- EuNiS2F in Cm: ML-optB86b-vdW heat of formation -1.81 eV per atom